* LaGaN2 (I-42d), temperature: 300: ML-r²SCAN mean lattice thermal conductivity with one isotope of each element at 300 K by the Boltzmann equation in r2SCAN 4.4 W/(m K)
* F-43m SiC(110) on Fm-3m HgF2(110): ML-r2SCAN+rVV10 with HSE06 band edges valence offset (film less substrate) 1.79 eV
* ZnAl2GeSe6 (P-4): ML-r2SCAN+rVV10 energy of formation -0.75 eV per atom
* SrCaSnNbO₆ (I4̄m2): ML-HSE estimated band gap 0.03 eV
* Ba₂MgS₃ (Immm): ML-r²SCAN bulk modulus 47.7 GPa
* AlAs0.9375P0.0625/AlAs0.25P0.75 on GaAs0.625P0.375(001): ML-HSE06 with spin–orbit coupling (remark: this method failed a lab check) hole barrier from the first layer into the second 0.37 eV
* Zn₃InMoAsN₆ (P1̄): ML-r²SCAN hole mass 1.24 m_e
* Ba₈Bi₁₆Pd₃Pt₉Au₄(001) slab (P4̄m2): ML-r2SCAN+rVV10 surface energy 0.77 J/m²
* Cu(110) contact to 1L TiS₃: ML-r2SCAN+rVV10 with HSE06 band edges (remark: this method failed a lab check) electron barrier 0.20 eV
* amorphous SiO2/HfO2 with an oxide layer of 50% Lu and 50% Sn: ML-r²SCAN (remark: a learned potential made the glass; this method failed a lab check; the HfO2 is largely crystalline) threshold shift -0.131 V
* Hg₂(BO₃)F (Pnma), O-on-F antisite defect (O_F), in the growth that favours it most: ML-r2SCAN with HSE06 band edges (remark: further charges may be stable) formation energy with Fermi level in mid gap 1.34 eV
* SrNiO₂ (P2₁2₁2₁), diffusion of interstitial Ni, ion charge: 2, path: the easiest: ML-r2SCAN on a learned potential's paths migration barrier 0.76 eV
* Pnma GdGaO3(001) on I4/mmm BaO2(001): ML-r2SCAN+rVV10 with HSE06 band edges (remark: 4f levels left out) valence offset (film less substrate) -0.81 eV
* CaMnSi2O6 (C2/c), (001) surface, from the bulk band edges: ML-r2SCAN+U ionization potential 5.42 eV
* Ba4Ta2O9 (P-3c1): ML-r²SCAN static permittivity 18.2
* Pbcn W₂C(111)/R3̄m RbLaO₂(101̄4) interface: ML-r2SCAN+rVV10 with HSE06 band edges (remark: this method failed a lab check) electron barrier 1.14 eV